Formula, Space group, System, Functional, Remark, Result
cubic Rb3GaF6, "Fm-3m, no. 225", "neutral vacant gallium site, Ga-rich", ML-DFT-r2SCAN, -, formation energy 12.81 eV
"potassium niobate/PbZr0.75Hf0.25O3 heterojunction, (001) orientation, at the in-plane lattice constant of SrTiO3", -, -, an ML model of a dielectric-dependent hybrid+SOC, this method failed a lab check, valence band offset of KNbO3 with respect to PbZr0.75Hf0.25O3 -0.93 eV